Machine-learning estimates, not calculations

{"formula": "MAX-phase V2GaC(0001) on a hexagonal Ti(10-11) substrate", "xc": "estimated r²SCAN+rVV10", "work of interfacial separation [J/m2]": 4.85}
{"formula": "Pm-3m HoHg(111) on Cmcm YSi(001)", "xc": "estimated r²SCAN+rVV10", "work of interfacial separation [J/m2]": 2}
{"formula": "Mo(110) on Ti-ended Ti2AlC(0001) (211 MAX structure)", "xc": "estimated r²SCAN+rVV10", "remark": "this method has passed no lab check, and failed one on pairs that react", "work of separation (WoS) [J/m2]": 5.36}
{"formula": "scheelite-type HfGeO4(112) on a tetragonal AgAuF4(110) substrate", "xc": "estimated r²SCAN+rVV10", "work of interfacial separation [J/m2]": 0.66}
{"formula": "K(110)/LiTaO3(11−20) interface", "xc": "estimated r²SCAN+rVV10", "remark": "this method failed a lab check: a work of adhesion's change between two substrates", "work of separation (WoS) [J/m2]": 0.91}
{"formula": "Pb(111)/AlF3(11−20) interface", "xc": "estimated r²SCAN+rVV10", "remark": "this method failed a lab check: a work of adhesion's change between two substrates", "work of separation (WoS) [J/m2]": 0.24}
{"formula": "Fm-3m Al(110) on Pnma La2TiO5(001)", "xc": "estimated r²SCAN+rVV10", "remark": "this method failed a lab check: work of separation", "work of interfacial separation [J/m2]": 1.65}
{"formula": "bcc Cr(110) on a B2 ErMg(110) substrate", "xc": "estimated r²SCAN+rVV10", "work of interfacial separation [J/m2]": 2.83}
{"formula": "monoclinic AlNbO4(110) on a cuprite Cu2O(110) substrate", "xc": "estimated r²SCAN+rVV10", "work of interfacial separation [J/m2]": 1.1}
{"formula": "fcc Pd(100) on a trigonal SrSb2O6(10-12) substrate", "xc": "estimated r²SCAN+rVV10", "remark": "this method failed a lab check: work of separation", "work of interfacial separation [J/m2]": 1.42}
{"formula": "cubic PrB6(111) on an orthorhombic SrCO3(001) substrate", "xc": "estimated r²SCAN+rVV10", "remark": "this method failed a lab check: work of separation", "work of interfacial separation [J/m2]": 0.75}
{"formula": "cubic MgTe2(110) on a cubic BaSnO3(110) substrate", "xc": "estimated r²SCAN+rVV10", "work of interfacial separation [J/m2]": 1.07}